Predictions of a model fitted to DFT for real and hypothetical materials (not calculations):

GeZrO3 in Pbam | ML-DFT-r2SCAN | static relative permittivity 35.1
Sr2AlSbO5 in P4/nmm | ML-DFT-r2SCAN | static relative permittivity 16.7
Ba22Ca7PdS29 in P21212 | ML-r²SCAN and r²SCAN+rVV10 | static relative permittivity 14.0
CsAuBr4 in C2/c | ML-r²SCAN+rVV10 and HSE06 | static relative permittivity 5.64
InZrSbO6 in P6322 | ML-DFT-r2SCAN | static relative permittivity 16.3
La2PtO5 in C2/c | ML-DFT-r2SCAN | static relative permittivity 19.1
TbBi2O4Br in P4/mmm | ML-DFT-r2SCAN | static relative permittivity 24.1
strontium chloride fluoride in P21 | ML-DFT-r2SCAN | static relative permittivity 7.8
HgCdSe2 in Pna21 | ML-r²SCAN and r²SCAN+rVV10 | static relative permittivity 15.1
Ruddlesden-Popper Sr2MnO4 | ML-r²SCAN+U and HSE06 | static relative permittivity 20.1
LaCoF6 in P-1 | ML-r²SCAN+U and HSE06 | static relative permittivity 12.0
Cs3Pu2CoBr11 in Ia-3d | ML-r²SCAN+U+rVV10 and HSE06 | static relative permittivity 7.2
Ba2Ge3O8 in P21/c | ML-r²SCAN0 | static relative permittivity 8.6
potassium indium double tungstate in C2/m | ML-DFT-r2SCAN | static relative permittivity 9.6
Cd2Si in Fm-3m | ML-DFT-r2SCAN | static relative permittivity 27.4
Cd2PtVO6 in R3m | ML-DFT-HSE06 | static relative permittivity 19.2